Estimated by a model fitted to DFT

HfZrO₄ (hafnium zirconate) (#7), vacancy–In complex (V_Zr–In_Hf), ordered alloy structure by ML-HSE06 => association energy for EF = Ev + Eg/2 (positive = bound) -0.41 eV
3C-carborundum, Taᵢ migration, doubly positive by ML-estimated r²SCAN => migration barrier 1.9 eV
m-hafnium(IV) oxide, Ni–S complex (Niᵢ–S_O) by surrogate HSE06 (remark: shallow levels aren't counted) => trap level Et − Ev (+4/+2) 1.53 eV